Formula, Method, Remark, Unrelaxed interfacial separation energy per unit area [J/m2]
NbTi on amorphous HfO2 with 2 O/nm² between them, ML-r2SCAN meta-GGA, a learned potential made the glass, 3.7